Surrogate-model predictions

estimated HSE gives the complex formed by a N-for-C substitution and a Pt-for-C substitution (N_C–Pt_C) in 4H-silicon carbide an association energy for neutral pair from neutral constituents (> 0 is attractive) of 1.66 eV.

ML-predicted HSE gives Nb on Hf's site next to Se on O's site in monoclinic HfO2 [P21/c] an association energy for (Nb_Hf–Se_O)³⁺ from Nb_Hf⁺ + Se_O²⁺ (> 0 is attractive) of -0.22 eV.

estimated HSE predicts that N on O's site next to interstitial O in monoclinic ZrO2 [P21/c] has an association energy for (N_O–Oᵢ)⁵⁺ from N_O⁴⁺ + Oᵢ⁺ (> 0 is attractive) of 1.87 eV.

ML-HSE predicts that the complex formed by a P-for-O substitution and a S-for-O substitution (P_O–S_O) in θ-alumina has an association energy for neutral pair from neutral constituents (> 0 is attractive) of 0.44 eV.

estimated HSE predicts that the complex formed by interstitial Be and interstitial F (Beᵢ–Fᵢ) in silicon-I has an association energy for n-type limit, E_F = E_c (> 0 is attractive) of 0.75 eV.

surrogate HSE predicts that the complex formed by a substitutional As dopant and interstitial Cr (As_C–Crᵢ) in cubic diamond (carbon) has an association energy for neutral pair from neutral constituents (> 0 is attractive) of 3.1 eV.

ML-estimated HSE predicts that Al on Zn's site next to C on Zn's site in wurtzite ZnO [P63mc] has an association energy for neutral pair from neutral constituents (> 0 is attractive) of 0.27 eV.